Estimates for ideal, clean interfaces

We ran ML-r2SCAN+rVV10 on Ni(111) on WB(112) (α-MoB structure) (remark: this method has passed no lab check, and failed one on pairs that react) and found that its work of separation is 4.49 J/m².
When Cu3NbS4(100) grown on RbLaO2(10-14) is calculated with ML-r2SCAN+rVV10, the work of separation is 1.09 J/m².
We ran ML-r2SCAN+rVV10 on YbHg(111) grown on Ti(10-11) and found that its work of separation is 2.53 J/m².
We ran ML-r2SCAN+rVV10 on TaB(010) grown on K2PdCl4(001) (remark: this method failed a lab check: work of separation) and found that its work of separation is 0.43 J/m².